Estimates, from a fitted model

Table. ML-estimated elastic stiffness c_12 [gigapascals].
BaNa2O2 = 33.0
Fm-3m Rb0.26Cs0.74Cl = 7.4
Fm-3m Rb2LiSbCl6 = 12.0
SmGa5Rh = 46.1
Pb3MgV2O9 = 51
Yb0.8Ce0.2 = 14.4
Ca18EuSe4S15 = 24.3
Zn1.82Pt0.18 = 73
Zr2Yb2O7 = 103
V3.3Sn0.9Ge0.1 = 111
CaSrF4 = 41.9
LaSn2.88Zn0.12 = 40.2
Fd-3m Pr2Ti2O7 = 128
BaCs3 = 2.60
R-3m La0.08Gd0.92 = 24.4
Tl0.95Sn0.05 = 33.2
Zr0.06Ta0.94 = 149
Na2FePd(VO4)2 = 61
NbCrMoPd2Pt3 = 169
Hg2In2Se5 = 28.9
LuBr3 = 9.9
Fe0.1Mn0.9 = 68
BaClBr = 19.2
KTl2InSe3 = 12.0
MnNb = 58
Ir0.03Pt0.97 = 243
Pt0.9Rh0.1 = 220
TiEu = 21.6
BaS13 = 7.0
Nb0.18Mo0.82 = 158
PbCo0.2Pt0.8O3 = 76
CsRbTl3Cl5 = 10.2